Estimates, from a fitted model

For each compound: ML-estimated band gap [eV]; ML-estimated compression modulus [gigapascals]; ML-estimated volume per atom [Å³]; ML-estimated hardness [GPa]
CoTe9 0.61 26.9 31 1.10
SnMnCu2Te4 0.9 46.2 29 1.92
Ge0.03Pb0.97Se0.9S0.1 0.26 51 28 0.54
Ga0.85Al0.15V4S8 (F-43m) 0.25 110 17.3 5.4
NaTaS3 1.3 43.3 21 1.83
Sr0.98Eu0.02Al12O19 7.5 213 9.3 17.3
NiAs6C4Se5 (P2_1/c) 1.6 19.7 24 2.81
ordered Cd0.6Hg0.4Se0.2S0.8 1.4 57 26 0.97
BeMnK4O5 1.7 57 15.2 3.66
K2Te0.99S0.01 1.9 15.3 45 0.314
HfCe2Se5 0.9 73 24 2.98
WS0.12Se1.88 1.6 53 20 4.37
AuCl3H9N3 (P-1) 3.0 14.9 12.0 0.72
BiCa3Se3F3 1.5 54 21 2.21
LaHO2 5.3 78 13.0 4.63
CaMg1.69Zn0.31N2 2.9 103 13.5 7.7
RbCd0.25Ba0.75F3 8.1 42.4 19.9 1.34
In2FeS3.7Se0.3 1.4 54 22 2.89
Li8SiSe6 3.3 33.9 19.5 1.89
ZnEuSO 2.1 75 18.1 3.89
Pb0.95Ba0.05F2 5.7 59 17.6 1.37
LuOBr0.95Cl0.05 (P4/nmm) 5.6 48.4 19.5 2.87
Sr0.3Ba1.7YSbO6 4.4 144 14.9 7.6
Fe0.17ZrTe0.1Se1.9 0.31 51 24 2.85